Estimates, from a fitted model

ML-estimated band-gap energy [electron volts]
Sc2CuO4 is 1.93
In0.1TePb0.9 is 0.35
GeK2Se4Zn (Pc) is 2.44
GaAs0.99N0.01 is 1.31
Br6GeHg6P4 is 1.93
CaZn1.95Mg0.05As2 is 1.23
GdNbS6Sr2 is 1.49
Cl3Cs2Na is 7.82